These calculated values have been blurred a little, so none is exact

With approximate r2SCAN, we obtain for Mo migration by the interstitial mechanism in LiTaO3 (R3c) (rhombohedral, charge +2, unpaired electrons: 2) a migration barrier (in all three dimensions) of 2.12 eV. With approximate HSE06, we obtain for the aluminum-gallium pair (Al_{Zn}–Ga_{Zn}) in IGZO (P2/m, no. 10) (atomically ordered alloy) a binding energy (positive if they attract) (Fermi level at the conduction band's bottom) of -0.33 eV. With approximate HSE06, we obtain for the magnesium-vacancy pair (Mg_{Ga}–V_{P}) in zincblende gallium phosphide (F-43m, no. 216) (remark: v_P can rearrange into a lower defect) a binding energy (positive if they attract) (Mg_Ga(-1) + v_P(+1) → Mg_Ga–v_P(0)) of 1.01 eV. Calculations on a vacancy of O next to interstitial H in alpha-quartz SiO2 (P3221) with approximate HSE06 (remark: v_O–H_i(+3) is lower with its parts further apart; v_O–H_i(+3) may not be converged) yield a binding energy (positive if they attract) (v_O(+2) + H_i(+1) → v_O–H_i(+3)) of -1.62 eV. With approximate HSE06, we obtain for B on Si's site next to a vacancy of Si in diamond cubic Si (Fd-3m) a transition level above valence band (+1/0) of 0.38 eV. With approximate HSE06, we obtain for the yttrium-yttrium pair (Y_{Al}–Y_{Al}) in α-alumina (R-3c, no. 167) a transition level above valence band (0/-1) of 8.26 eV. Calculations on the nitrogen–vacancy pair moving on the oxygen sublattice in wurtzite beryllium oxide (P63mc, no. 186) (singly negative) with approximate HSE06 (remark: At the highest saddle the closed shell isn't the lowest electronic state) yield a migration barrier (within the (0 0 1) plane) of 5.33 eV. Calculations on chlorine diffusing interstitially in fluorite-type calcium fluoride (Fm-3m, no. 225) (singly positive) with approximate r2SCAN yield a migration barrier (in all three dimensions) of 1.08 eV. Calculations on He migration by the interstitial mechanism in AlN (P63mc) (wurtzite, charge 0) with approximate r2SCAN yield a migration barrier (along [0 0 1]) of 2.06 eV. Calculations on nitrogen diffusing interstitially in α-quartz germanium dioxide (P3121, no. 152) (singly negative) with approximate r2SCAN yield a migration barrier (in all three dimensions) of 1.81 eV. Calculations on titanium diffusing interstitially in zincblende zinc sulfide (F-43m, no. 216) (doubly positive, unpaired electrons: 2) with approximate HSE06 yield a migration barrier (in all three dimensions) of 0.95 eV. With approximate r2SCAN, we obtain for vanadium diffusing interstitially in diamond-cubic carbon (Fd-3m, no. 227) (singly positive) a migration barrier (in all three dimensions) of 3.25 eV.